Surrogate-model predictions

Formula & Theory & Remark & Work of separation [J m-2] \\
\hline
Pd5B2(201) (C2/c)/Ta2C(10-10) (P-3m1) & ML-r2SCAN+rVV10 & - & 4.85 \\
AlTi4N3(0001) (P63/mmc)/Ti2GaN(10-11) (P63/mmc) & ML-r2SCAN+rVV10 & - & 4.14 \\
MgCl2(0001) (P-3m1)/KPrS2(0001) (R-3m) & ML-r2SCAN+rVV10 & - & 0.18 \\
Ru(0001) (P63/mmc)/HfTe2(0001) (P-3m1) & ML-r2SCAN+rVV10 & - & 1.32 \\
P-3m1 Ta2C(01-11) on Fm-3m Al(100) & ML-r2SCAN+rVV10 & - & 3.11 \\
ZrGe2(010) (Cmcm)/Ta2Si(211) (I4/mcm) & ML-r2SCAN+rVV10 & - & 3.39 \\
Pd2Si(10-10) (P-62m)/ZrTe(10-11) (P-6m2) & ML-r2SCAN+rVV10 & - & 2.68 \\
ZnO(10-10) (P63mc)/BaTe2(112) (I4/mcm) & ML-r2SCAN+rVV10 & - & 0.9 \\
Co(100) (Fm-3m)/MoTe2(001) (P21/m) & ML-r2SCAN+rVV10 & - & 1.3 \\
SrMg(100) (Pm-3m)/Al(100) (Fm-3m) & ML-r2SCAN+rVV10 & - & 1.82 \\
MoTe2(0001) (P63/mmc)/NaI(110) (Fm-3m) & ML-r2SCAN+rVV10 & - & 0.22 \\
Al(001) coating on SiO2(0001) (quartz type) & ML-r2SCAN+rVV10 & this method failed a lab check: a work of adhesion's change between two substrates & 0.19 \\
Im-3m W(110) on P4/mmm CuAu(110) & ML-r2SCAN+rVV10 & - & 4.28 \\
MgPd(110) (Pm-3m)/InAs(100) (F-43m) & ML-r2SCAN+rVV10 & this method failed a lab check: work of separation & 1.84 \\
Ru(0001) coating on Sr-terminated cubic perovskite-type SrVO3(001) & ML-r2SCAN+rVV10 & this method has passed no lab check, and failed one on pairs that react & 1.27 \\
R-3m RbDyS2(0001) on R-3m NaYS2(0001) & ML-r2SCAN+rVV10 & - & 1.2 \\
CuAlO2(01-12) (R-3m)/HfO2(001) (P42/nmc) & ML-r2SCAN+rVV10 & - & 0.96 \\
GdNbO4(010) (C2/c)/Bi2O2Te(101) (I4/mmm) & ML-r2SCAN+rVV10 & - & 0.38 \\
Pb(111) on OsB2(210) (ruthenium diboride structure) & ML-r2SCAN+rVV10 & this method has passed no lab check, and failed one on pairs that react & 1.53 \\
Zr3Si(110) (P42/n)/Ge(110) (Fd-3m) & ML-r2SCAN+rVV10 & this method failed a lab check: work of separation & 3.43 \\
CrO2(110) (P42/mnm)/CuSbS2(001) (Pnma) & ML-r2SCAN+rVV10 & this method failed a lab check: work of separation & 1.03 \\
BaSe(100) (Fm-3m)/BaSiF6(11-20) (R-3m) & ML-r2SCAN+rVV10 & - & 0.31 \\
YF3(101) (Pnma)/NaTmS2(0001) (R-3m) & ML-r2SCAN+rVV10 & - & 0.58 \\
TiB2(0001) (P6/mmm)/Ti3O(10-10) (P-31c) & ML-r2SCAN+rVV10 & - & 5.12 \\
P-43m Cu3VSe4(100) on Pnma CaSnO3(010) & ML-r2SCAN+rVV10 & - & 1 \\
KZnF3(100) (Pm-3m)/Ba2PbO4(001) (I4/mmm) & ML-r2SCAN+rVV10 & - & 0.91 \\
Nb2AlC(0001) (P63/mmc)/BeO(0001)B (P63mc) & ML-r2SCAN+rVV10 & this method failed a lab check: work of separation & 2.26 \\
Nb4AlC3(0001) (P63/mmc)/Te2O5(10-1) (P21) & ML-r2SCAN+rVV10 & this method failed a lab check: work of separation & 4.41 \\
FeNi3(110) (Pm-3m)/MoO2(101) (P42/mnm) & ML-r2SCAN+rVV10 & - & 2.62 \\
Pt(111) (Fm-3m)/Mo2B(101) (I4/mcm) & ML-r2SCAN+rVV10 & - & 5.07 \\
PaAs(100) (Fm-3m)/Cu2HgSiTe4(001) (I-42m) & ML-r2SCAN+rVV10 & this method failed a lab check: work of separation & 0.94 \\
SrWO4(101) (I41/a)/CsICl2(01-12) (R-3m) & ML-r2SCAN+rVV10 & - & 0.3 \\